Estimated by a model fitted to DFT

Crystal & Space group & Case & Functional & Remark & Result \\
\hline
3C-SiC & - & P$_\text{i}$ diffusion, 1+ charge state & surrogate HSE06 & - & migration barrier 1.88 eV \\
monoclinic HfO$_{2}$ & P2$_{1}$/c, no. 14 & Li$_\text{i}$-Nb$_\text{Hf}$ associate & ML-HSE06 & shallow levels aren't counted & transition level above valence band (+1/0) 4.15 eV \\
hexagonal La$_{2}$O$_{3}$ & P$\bar{3}$m1, no. 164 & P$_\text{La}$-F$_\text{O}$ associate & ML-HSE06 & - & binding energy (positive if they attract) (F_O(+1) + P_La(+2) → F_O–P_La(+3)) 0.21 eV \\
bixbyite Y$_{2}$O$_{3}$ & - & S$_\text{i}$ diffusion, 2+ charge state & ML-estimated r2SCAN & - & migration barrier 1.56 eV \\
zinc blende GaSb & - & vacancy-mediated Sc diffusion on the Ga sublattice, 1- charge state & surrogate r2SCAN & - & migration barrier 1.72 eV \\
wurtzite ZnO & - & N$_\text{i}$ diffusion, 3+ charge state & ML-HSE06 & - & migration barrier 1.64 eV \\
β-Si3N4 & P63/m & Ca on Si's site next to interstitial vanadium (V, which isn't a vacancy) & ML-predicted HSE06 & shallow levels aren't counted & transition level below conduction band (+1/0) 4.82 eV \\
zinc blende GaAs & F$\bar{4}$3m, no. 216 & Cu$_\text{i}$-Ge$_\text{Ga}$ associate & ML-predicted HSE06 & - & binding energy (positive if they attract) (Fermi level at mid-gap) -0.27 eV \\
α-Al$_{2}$O$_{3}$ & - & Zr$_\text{Al}$-Mo$_\text{Al}$ associate & surrogate HSE06 & shallow levels aren't counted & transition level above valence band (+3/+2) 2.14 eV \\
Si2N2O & Cmc21 & Ge on Si's site next to Si on N's site & ML-predicted HSE06 & shallow levels aren't counted & transition level above valence band (-1/-3) 5.71 eV \\
zinc blende BAs & - & Ni$_\text{i}$-Ag$_\text{B}$ associate & surrogate HSE06 & - & binding energy (positive if they attract) (Ag_B(-1) + Ni_i(0) → Ag_B–Ni_i(-1)) 0.51 eV \\
diamond cubic Si & Fd-3m & Ag on Si's site next to interstitial vanadium (V, which isn't a vacancy) & ML-predicted HSE06 & - & binding energy (positive if they attract) (Ag_Si(0) + vanadium_i(+2) → Ag_Si–vanadium_i(+2)) 1.06 eV \\